| Crystal | Symmetry | Case | Theory | Remark | Result |
|---|---|---|---|---|---|
| Pn-3m Ag2O(110) on Fm-3m MgS(100) | - | - | ML-r2SCAN+rVV10 | this method failed a lab check | ideal work of separation (W_sep) 1.1 J/m² |
| Fe(110) (Im-3m) on AlP(100) (F-43m) | - | - | ML-r2SCAN+rVV10 with HSE06 band edges | this method failed a lab check | φBn 1.0 eV |
| AlAs2Cs2Cu2Ga | I4/m | evaluated at temperature T = 300 K | ML-r2SCAN | - | lattice thermal conductivity without isotope scattering 0.8 W/(m·K) |
| CdN6Ra4Si2 | Fddd | V_Cd | ML-DD-RSH-CAM | further charges may be stable | ε(−/0) − Ev 1.0 eV |
| Ag2Te2V | R-3m | (10-17) facet | ML-r2SCAN+rVV10 | - | surface energy γ 0.6 J/m² |
| Br5CsMn2 | I4/mcm | - | ML-HSE06 | - | ε∞ 3.4 |
| AgMg(110)/TaN-terminated TaN(10−11) (tungsten carbide type) stack | - | - | ML-r2SCAN+rVV10 | this method failed a lab check | separation work 2.1 J/m² |
| W(100) (Im-3m) on CdGeAs2(101) (I-42d) | - | - | ML-r2SCAN+rVV10 with HSE06 band edges | this method failed a lab check | φBn 0.2 eV |
| AsLiSTe | R3m | S_As, at the allowed chemical potentials that minimize its formation energy | ML-r2SCAN with HSE06 band edges | further charges may be stable | ΔHf (EF = E_VBM + Eg/2) 1.2 eV |
| HfPtGe | F-43m | - | ML-HSE06 | - | ε∞ 14 |
| In(101)/SrO-terminated cubic perovskite-type SrTiO3(001) stack | - | - | ML-r2SCAN+rVV10 | this method failed a lab check | separation work 0.6 J/m² |
| a-Y0.8Ga0.2O1.5/GaAs insulator-semiconductor interface | - | - | ML-r2SCAN with hybrid band edges | a learned potential made the glass; this method failed a lab check | ΔEc (Y0.8Ga0.2O1.5 relative to GaAs) 1.6 eV |